Estimates for ideal, clean interfaces

At the estimated r²SCAN+rVV10 level, I4/mmm TiH2(112)/Fddd TiGe2(010) shows a W_sep of 1.99 J/m2.
According to estimated r²SCAN+rVV10, Pm-3m PaIr3(111)/Pm-3m HoHg(111) has a W_sep of 3.34 J/m2.
At the estimated r²SCAN+rVV10 level, Fm-3m NiSi2(110)/F-43m AlP(100) (remark: this method failed a lab check: work of separation) shows a W_sep of 1.57 J/m2.
According to estimated r²SCAN+rVV10, R-3c Ni3C(01-12)/R-3m NaInS2(10-14) (remark: this method failed a lab check: work of separation) has a W_sep of 1.68 J/m2.
At the estimated r²SCAN+rVV10 level, F-43m InAs(100)/Pm-3m CsCl(100) shows a W_sep of 0.89 J/m2.
According to estimated r²SCAN+rVV10, Pnma Ni3B(001)/Fd-3m Si(100) (remark: this method failed a lab check: work of separation) has a W_sep of 4.22 J/m2.
According to estimated r²SCAN+rVV10, P6_3/mmc Ti(10-11)/P-3m1 Rb2PtC2(10-10) (remark: this method failed a lab check: work of separation) has a W_sep of 0.49 J/m2.
According to estimated r²SCAN+rVV10, P-31c Ti3O(10-10) on I-42m V3S(101) has a W_sep of 3.87 J/m2.
At the estimated r²SCAN+rVV10 level, Fddd TiSi2(111)/Fm-3m SnTe(111) (remark: this method failed a lab check: work of separation) shows a W_sep of 0.8 J/m2.
According to estimated r²SCAN+rVV10, P4_12_12 Ti5Si4(001)/Pn-3m SiC2N4(100) (remark: this method failed a lab check: work of separation) has a W_sep of 2.21 J/m2.
At the estimated r²SCAN+rVV10 level, Sb(0001)/rutile-type TiO2(101) (remark: this method failed a lab check: a work of adhesion's change between two substrates) shows a W_sep of 0.3 J/m2.
At the estimated r²SCAN+rVV10 level, P4/mmm PdHg(101)/Pm-3m BaMoO3(111) shows a W_sep of 2.31 J/m2.
According to estimated r²SCAN+rVV10, Pt(001)/Y2SiO5(001) (remark: this method failed a lab check: a work of adhesion's change between two substrates) has a W_sep of 1.16 J/m2.
According to estimated r²SCAN+rVV10, P6_3/mmc Mo2GaC(0001)/Pm-3m CoGa(111) has a W_sep of 4.92 J/m2.
According to estimated r²SCAN+rVV10, Fm-3m Ag(111)/P-31c Ti6O(0001) has a W_sep of 3.51 J/m2.
According to estimated r²SCAN+rVV10, Pnma PtSi(011) on C2 Ni5Ge3(110) has a W_sep of 3.03 J/m2.